Estimates, from a fitted model

compound | ML-estimated bandgap [eV]
BaSnS3: 1.69
Si1.88Ge0.12N2O: 6.07
CsEuSe1.98S0.02: 1.57
Ce5Cu6Se7O4: 1.30
AsSbF6: 5.12
Li0.3Zn0.2Ge1.8Ga0.7N3: 3.22
La2EuScO6 [P21/c, no. 14]: 3.33
Cs1.98K0.02AgBiI6: 1.79
LiAl2AgS4: 3.70
Lu2SnSe5: 0.94
Cs0.45Tl2.55TaSe4: 1.82
As2S0.1O2.9: 3.73
OsP1.8B0.2: 0.96
HfS1.9Te0.1: 1.47
Cs2Pr3Zn9SnAs11: 0.57
K2.94Li0.06BiP4PbO14: 3.82
MnGeC2: 1.53
Nd2Ge2Se7: 1.53
Rb2SnCl4Br2: 3.54
Na0.25Li0.75I: 5.76
Li2Sr0.04Eu0.96GeS4: 2.56
NaTiAlO4: 4.39
Cu0.5Al0.9Se2.5: 1.41
Cs1.98Ni0.02HgF4: 4.16
K2BiAgI6: 1.82
Fe0.2Y1.8CdS4: 2.14
Mn3Br8 [R-3m]: 3.00
ZnGe0.54Sn0.46Cu2S4: 1.80
Y2SI2O11: 4.62
CoHf0.8Mn0.2O3: 2.09
V2Ru2PbO11: 0.81
NaNbSe2S7 [Cmc21, no. 36]: 1.69